Formula, Space group, Theory, Result
ML GeS/Cd(10-10), -, ML-r²SCAN+rVV10, rigid work of separation 0.5 J m⁻²
LaCo3P2, Pmmn, ML-r²SCAN, predicted energy gap 0.0 eV